According to ML-r²SCAN, a neutral N vacancy in Yb2Ni2CuN2 (space group Cmce) (N-rich) has a defect formation enthalpy ΔHf of 2.43 eV.

At the ML-r²SCAN+rVV10 level, the orthorhombic VB(010)/rhombohedral NaInS₂(101̄4) interface (remark: this method failed a lab check) shows an interfacial work of separation of 2.47 J/m2.

At the ML-HSE06 + spin-orbit coupling level, the ZnO/InSb heterojunction, coherently strained to (101̄0)-oriented GaN (remark: this method failed a lab check) shows a valence-band offset (ZnO minus InSb) of -2.11 eV.

According to ML-HSE06, MgWO₄ (space group Cmcm) has a clamped-ion dielectric permittivity ε(∞) of 3.01.